C11H13N3O3 in #4 | ML-G0W0 with spin-orbit coupling | predicted energy band gap 5.2 eV